Estimates, from a fitted model

# ML-estimated band gap [eV]; ML-estimated heat conductivity [W m⁻¹ K⁻¹]; ML-estimated bulk modulus [GPa]; ML-estimated hardness [GPa]; ML-estimated mean atomic volume [Å³]
Na0.7CoO1.97Se0.03, 1.32 6.6 101 6.2 10.58
SrBrI, 5.54 0.74 25.4 0.47 35.2
In0.19Ga0.81CuSe2, 1.51 3.47 64 3.1 22.3
SiAg8Se6, 1.09 0.247 48.0 1.0 21.9
SmFe3B3.68N0.32O12, 2.46 5.1 172 10 10.09
SrSbCl7, 3.08 0.95 15.6 0.8 29.7
NaPr0.8Nd0.2Te2 (R-3m), 1.94 1.24 29.9 1.3 33.2
CdCu2GeSe1.48S2.52, 1.75 1.65 71 2.9 21.0
RbSr7LuSeS8, 3.50 1.84 49.7 2.4 27.5
AlN0.96Bi0.04 (F-43m), 4.17 37.8 201 18 10.88
AgIn2NaSe4 (I-42d), 1.53 1.01 37.3 1.3 28.3
ZnSr2Ba2S2O2, 3.17 1.48 57 3.4 23.4
Cs3HSe1.84S0.16O8, 5.37 0.93 20.3 1.2 19.41
Bi0.9Sb0.1P3Pb3O12, 3.74 1.13 61 2.9 14.46
Mo0.7W0.3S0.28Se1.72, 1.63 18.4 49.5 4.1 19.94
Sc3TmB4O12, 6.14 7.7 163 9 10.61